# Surrogate-model predictions for possibly hypothetical materials (not first-principles results)

We ran an ML model of the study of adsorption in HSE06+D4 (starting from r2SCAN+rVV10's structures) on the (0001) face of Ga2Ir3Y (P6/mmm, #191) and found that its S adsorption energy (HSE06+D4) is -2.46 eV. When the (111) face of Y2HfSi (P4_2/n, #86) is calculated with ML-DFT (r2SCAN), the E_vac − EF is 3.25 eV. When the (101) face of ZnNa2B6O11 (C2/c, #15) (from the bulk band edges) is calculated with ML-DFT (r2SCAN), the ionization potential is 7.18 eV. When the (110) face of OsRuHf2 (Fm-3m, #225) is calculated with an ML model of the study of adsorption in HSE06 (starting from r2SCAN's structures), the Ead of H using HSE06 is -1.30 eV.